| Crystal | Space group | Functional | Remark | Result |
|---|---|---|---|---|
| junction between InGaAs (93.75% In) and In0.5Al0.25Ga0.25As, strained to InAs (110) | - | ML-HSE06+SOC | this method failed a lab check | Ev(In0.9375Ga0.0625As) - Ev(In0.5Al0.25Ga0.25As) 0.01 eV |
| Sc4Co3Ag | P4/mmm | ML-DFT-r2SCAN | - | unscreened plasma frequency 4.01 eV |